Estimates, from a fitted model

HfMg -> ML-estimated heat of formation: 0.00 eV/atom